{"formula": "amorphous Ta73Si17Zr10 oxide", "xc": "ML-r2SCAN+rVV10", "remark": "a learned potential made the glass", "dens. [g/cm³]": 6.45}